Predictions of a model fitted to DFT for known or invented materials.

| Formula | Method | Remark | W_sep [J m-2] |
|---|---|---|---|
| R3̄m LiPb(112̄0) on top of Aea2 Si₂CN₄(100) | ML-r2SCAN+rVV10 | this method failed a lab check | 1.04 |